Machine-learning estimates, not calculations

compound & symmetry & case & method & remark & result \\
\hline
3C-SiC & - & Ge_C substitutional defect and Al at a site normally held by Si on neighbouring sites & ML-HSE06 & shallow levels aren't counted & +1/0 ionization level above the VBM 0.36 eV \\
wurtzite BeO & - & W on the Be sublattice immediately neighbouring a single Ag atom replacing Be & ML-HSE06 & shallow levels aren't counted & 0/-1 ionization level above the VBM 6.37 eV \\
wurtzite AlN & - & nitrogen substituting for aluminum paired with a silicon atom occupying an aluminum site & surrogate HSE06 & shallow levels aren't counted & location of ε(-1/-2) above the valence band edge 4.22 eV \\
β-Si3N4 & - & single Fe atom replacing Si with the Ba-on-Si substitution as its nearest neighbour & ML-estimated HSE06 & shallow levels aren't counted & position of the -2/-3 level above the VBM 3.24 eV \\
bixbyite In2O3 & Ia-3 & Sr in place of one In atom beside B substituting for In & ML-predicted HSE06 & shallow levels aren't counted & +1/0 thermodynamic level (from VBM) 0.58 eV \\
bixbyite Sc2O3 & - & C_O substitutional defect immediately neighbouring F at a site normally held by O & ML-estimated HSE06 & shallow levels aren't counted & location of ε(+3/+2) above the valence band edge 2.68 eV \\
polar orthorhombic HfO2 & - & La atom occupying a Hf site paired with P at an O site & estimated HSE06 & shallow levels aren't counted & energy of the +6/+4 transition above the valence band top 1.55 eV \\
crystalline InGaZnO4, with Ga and Zn ordered in rows & - & Ti on Zn's site next to interstitial F & ML-predicted HSE06 & shallow levels aren't counted & thermodynamic charge transition level (+2/+1) from the valence band 0.16 eV \\
zircon-type HfSiO4 & - & Mg replacing a Hf atom paired with a Ti atom occupying a Si site & ML-estimated HSE06 & shallow levels aren't counted & -1/-2 level, VBM-referenced 1.13 eV \\
diamond cubic Si & Fd-3m & interstitial C next to interstitial Li & ML-predicted HSE06 & shallow levels aren't counted & thermodynamic charge transition level (+1/0) from the valence band 0.52 eV \\
α-Al2O3 & - & single Li atom replacing Al and Se on the O sublattice side by side & ML-HSE06 & shallow levels aren't counted & transition level for +2/0 relative to the VBM 1.86 eV \\
bixbyite Y2O3 & - & nearest-neighbour pair of the Sn-on-Y substitution and a single Ca atom replacing Y & surrogate HSE06 & shallow levels aren't counted & +1/0 thermodynamic level (from VBM) 0.56 eV \\
2H-WSe2 & P63/mmc & Ti at a W site beside a Cl atom occupying a Se site & ML-estimated HSE06 & shallow levels aren't counted & position of the 0/-1 level above the VBM 0.25 eV \\
α-quartz SiO2 & - & F on O's site next to Sr on Si's site & ML-predicted HSE06 & shallow levels aren't counted & transition level above valence band (0/-1) 2.23 eV \\
2H-MoS2 & P63/mmc & interstitial Cu beside a V_Mo vacancy & ML-estimated HSE06 & shallow levels aren't counted & ε(0/-1) above the valence band maximum 0.37 eV \\
rutile (TiO2) & - & Ga on Ti's site next to Zn on Ti's site & ML-HSE06 & shallow levels aren't counted & thermodynamic -1/-3 level above the valence band 0.79 eV \\
monoclinic Ga2O3 & - & B on the Ga site paired with Fe replacing a Ga atom & ML-estimated HSE06 & shallow levels aren't counted & thermodynamic +1/0 level above the valence band 0.8 eV \\
hexagonal La2O3 & P-3m1 & O_i defect as a nearest neighbour of C on the La sublattice & ML-predicted HSE06 & shallow levels aren't counted & thermodynamic charge transition level (+3/+2) from the valence band 0.73 eV \\
baddeleyite (ZrO2) & - & interstitial Cr next to interstitial F & estimated HSE06 & shallow levels aren't counted & E(+2/+1) − E_VBM 2.15 eV \\
rock-salt MgO & - & 1NN complex of Li at an interstitial site with B occupying one Mg site & ML-estimated HSE06 & shallow levels aren't counted & (0/-1) level measured from the valence band maximum 6.01 eV \\
h-BN & P63/mmc & nearest-neighbor pair of a K atom occupying a B site and substitutional B on the N sublattice & surrogate HSE06 & shallow levels aren't counted & transition level for +3/+2 relative to the VBM 0.36 eV \\
wurtzite ZnO & P63mc & 1NN complex of one C atom in an interstitial position with the Li_i defect & ML-predicted HSE06 & shallow levels aren't counted & +3/+2 ionization level above the VBM 0.55 eV \\
HfZrO4 & Pc & tantalum replacing a zirconium atom beside beryllium in place of one hafnium atom, an ordered alloy & ML-estimated HSE06 & shallow levels aren't counted & transition level above valence band (-2/-3) 5.32 eV \\
hexagonal GaN & - & complex of Sr in place of one Ga atom and an O_i interstitial & estimated HSE06 & shallow levels aren't counted & thermodynamic 0/-1 level above the valence band 1.15 eV \\